Machine-learning estimates, not calculations

- beta-Ga2O3 (C2/m), Ba on Ga's site next to interstitial Li: ML-predicted HSE06 (remark: shallow levels aren't counted) transition level above valence band (+1/0) 0.95 eV
- β-trisilicon tetranitride (P63/m, no. 176), C at the N position next to Li at the Si position: ML-HSE06 (remark: shallow levels aren't counted) transition level above valence band (+1/0) 1.42 eV
- tetragonal rutile stannic oxide, Li at the Sn position next to Sr at the Sn position: ML-HSE06 binding energy (positive if they attract) (Li_Sn(0) + Sr_Sn(0) → Li_Sn–Sr_Sn(0)) 2.58 eV
- ceria (cerium(IV) oxide), Ca at the Ce position next to Ga at the Ce position: estimated HSE06 binding energy (positive if they attract) (Ca_Ce(0) + Ga_Ce(-1) → Ca_Ce–Ga_Ce(-1)) 0.87 eV
- alpha-quartz SiO2 (P3221), Al on Si's site next to interstitial H: ML-HSE06 binding energy (positive if they attract) (between neutral defects) 5.93 eV
- hafnium dioxide (Pca21, no. 29), vacancy-assisted diffusion of substitutional Fe on Hf sites, polar orthorhombic, q=-4: ML-predicted r²SCAN migration barrier 2.58 eV
- 4H-carborundum, Al at the Si position next to F at the C position: ML-predicted HSE06 (remark: shallow levels aren't counted) transition level above valence band (+2/0) 1.56 eV
- baddeleyite (zirconium oxide), As at the Zr position next to W at the Zr position: ML-estimated HSE06 binding energy (positive if they attract) (As_Zr(-1) + W_Zr(+2) → As_Zr–W_Zr(+1)) 0.81 eV
- aluminium nitride, Li at the Al position next to interstitial Ni: ML-predicted HSE06 binding energy (positive if they attract) (Li_Al(-1) + Ni_i(+1) → Li_Al–Ni_i(0)) 2.85 eV
- tungstenite (tungsten disulphide) (P63/mmc, no. 194), C at the S position next to Cu at the W position: ML-HSE06 (remark: shallow levels aren't counted) transition level above valence band (-1/-2) 0.97 eV
- theta-aluminium oxide, C at the O position next to Re at the Al position: ML-predicted HSE06 binding energy (positive if they attract) (C_O(+2) + Re_Al(+2) → C_O–Re_Al(+4)) -1.08 eV
- gallium(III) phosphide, Be at the Ga position next to interstitial F: estimated HSE06 binding energy (positive if they attract) (Be_Ga(-1) + F_i(-1) → Be_Ga–F_i(-2)) -0.34 eV
- rhombohedral perovskite lanthanum aluminum oxide, Ca at the La position next to Mn at the La position: surrogate HSE06 binding energy (positive if they attract) (Ca_La(-1) + Mn_La(+2) → Ca_La–Mn_La(+1)) 0.4 eV
- zinc-blende Si0.5Ge0.5 (F-43m, no. 216), Pt at the Si position next to a Ge interstitial, ordered alloy structure: ML-HSE06 binding energy (positive if they attract) (Pt_Si(0) + Ge_i(+1) → Pt_Si–Ge_i(+1)) 1.2 eV
- yttrium oxide fluoride (R-3m, no. 166), vacancy-assisted diffusion of substitutional Nb on Y sites, rhombohedral, q=-1: surrogate r²SCAN migration barrier 3.49 eV
- zinc telluride, Te vacancy next to interstitial Co: ML-estimated HSE06 binding energy (positive if they attract) (v_Te(0) + Co_i(-1) → v_Te–Co_i(-1)) 0.82 eV
- zircon (ZrSiO4), Ge at the Zr position next to Re at the Zr position: ML-HSE06 (remark: shallow levels aren't counted) transition level above valence band (+1/0) 4.01 eV
- germanium oxide (P3121, no. 152), vacancy-assisted diffusion of substitutional I on O sites, α-quartz, q=+1: ML-estimated r²SCAN migration barrier 3.48 eV
- gallium(III) nitride, Cu at the Ga position next to interstitial Cr: surrogate HSE06 binding energy (positive if they attract) (Fermi level at the valence band's top) 1.79 eV
- cadmium(II) telluride, Br(i) diffusion, q=+3: surrogate r²SCAN migration barrier 1.24 eV
- zinc(II) sulfide (F-43m, no. 216), Sn(i) diffusion, zinc-blende, q=+2: surrogate r²SCAN migration barrier 1.01 eV
- tetragonal SrTiO3 (I4/mcm), Fe on Ti's site next to Ti on Sr's site: ML-predicted HSE06 (remark: shallow levels aren't counted) transition level above valence band (0/-1) 3.04 eV
- indium sesquioxide (Ia-3, no. 206), Se(i) diffusion, bixbyite, q=+4: ML-r²SCAN migration barrier 1.63 eV
- diamond cubic Si (Fd-3m), Pd on Si's site next to interstitial Mn: ML-predicted HSE06 binding energy (positive if they attract) (Pd_Si(0) + Mn_i(+2) → Pd_Si–Mn_i(+2)) 0.93 eV
- zinc(II) oxide, N(i) diffusion, q=+3: ML-r²SCAN migration barrier 1.33 eV
- h-boron nitride (P63/mmc, no. 194), Y at the B position next to interstitial H: ML-HSE06 binding energy (positive if they attract) (Fermi level at mid-gap) 1.96 eV
- molybdenite (molybdenum(IV) sulfide) (P63/mmc, no. 194), interstitial Li next to interstitial Na: ML-HSE06 binding energy (positive if they attract) (Li_i(+1) + Na_i(+1) → Li_i–Na_i(+2)) -0.35 eV
- germanium, substitutional As next to substitutional W: ML-HSE06 binding energy (positive if they attract) (between neutral defects) 0.5 eV